These calculated values have been blurred a little, so none is exact

polar orthorhombic HfO2, C on O's site next to Ta on Hf's site / approximate HSE06 / distance of the -1/-3 level below the conduction band 0.9 eV
hexagonal La2O3, Zr substituting for La / approximate HSE06 / energy of the +1/-1 transition below the conduction band bottom 0.19 eV
θ-Al2O3, complex of a single F atom replacing O and Mg on the Al sublattice at nearest-neighbour separation / approximate HSE06 / ε(+1/0) measured down from the conduction band edge 6.26 eV
bixbyite In2O3, Zr on In's site next to interstitial O / approximate HSE06 / +1/-1 transition level relative to the CBM (downward) 0.78 eV
orthorhombic Si2N2O, single N vacancy next to the Si vacancy / approximate HSE06 (remark: v_N–v_Si can rearrange into a lower defect) / +2/+1 thermodynamic level below the CBM 6.05 eV
fluorite CaF2, Na on Ca's site next to Na on Ca's site / approximate HSE06 / charge transition level (+1/0) below the conduction band minimum 8.51 eV
hafnon, HfSiO4, nearest-neighbor pair of an Y atom occupying a Hf site and Ti substituting for Hf / approximate HSE06 / ε(0/-1) measured down from the conduction band edge 7.39 eV
Hf0.5Zr0.5O2 in hafnia's polar orthorhombic form, with Hf and Zr in alternate (001) planes, vacancy left by a missing O atom as a nearest neighbour of a vacant Zr site / approximate HSE06 (remark: v_O–v_Zr(-6) may not be converged) / -4/-6 thermodynamic level below the CBM -0.02 eV
C (space group Fd-3m), interstitial C atom next to one Ge atom in place of a host C atom / approximate HSE06 / +1/0 thermodynamic level below the CBM 4.64 eV
germanium, nearest-neighbor pair of a germanium vacancy and bismuth at a germanium site / approximate HSE06 / energy of the 0/-1 transition below the conduction band bottom 0.41 eV
h-BN (space group P63/mmc), one C atom in place of a host B atom as a nearest neighbour of substitutional Si on the B site / approximate HSE06 / +2/+1 thermodynamic level below the CBM 2.66 eV
β-Si3N4, oxygen atom occupying a nitrogen site / approximate HSE06 (remark: the host may rearrange around O_N(-1)) / CBM-referenced depth of ε(+1/-1) 1.73 eV
3C-SiC, Cl on C's site / approximate HSE06 / ε(+2/+1) measured down from the conduction band edge 0.73 eV
baddeleyite (ZrO2), O vacancy / approximate HSE06 / transition level below conduction band (+2/+1) 1.63 eV
wurtzite GaN (space group P63mc), Al on Ga's site next to P on N's site / approximate HSE06 / +1/0 thermodynamic level below the CBM 3.2 eV